ErPt2 on Ga2AsSb(110)
functional: ML-r2SCAN with HSE06 band edges
remark: this method failed a lab check; 4f levels left out
Schottky barrier Φ_n: 0.11 eV

TiS/CdSe(10-10)
functional: ML-r2SCAN with HSE06 band edges
remark: this method failed a lab check
Schottky barrier Φ_n: -0.09 eV

Sn/β-Ga2O3(-201)
functional: ML-r2SCAN with HSE06 band edges
remark: this method failed a lab check
Schottky barrier Φ_n: 0.55 eV

Mo3Ge/AlN(000-1)
functional: ML-r2SCAN with HSE06 band edges
remark: this method failed a lab check
Schottky barrier Φ_n: 2.61 eV

Ca2In/3C-SiC(001)
functional: ML-r2SCAN with HSE06 band edges
remark: this method failed a lab check
Schottky barrier Φ_n: 0.48 eV

Zr5Si3 on Ge(111)
functional: ML-r2SCAN with HSE06 band edges
remark: this method failed a lab check
Schottky barrier Φ_n: 0.52 eV

VGe2 on AlAs(001)
functional: ML-r2SCAN with HSE06 band edges
remark: this method failed a lab check
Schottky barrier Φ_n: 0.91 eV

Lu3Si5/4H-SiC(000-1)
functional: ML-r2SCAN with HSE06 band edges
remark: this method failed a lab check
Schottky barrier Φ_n: 1.77 eV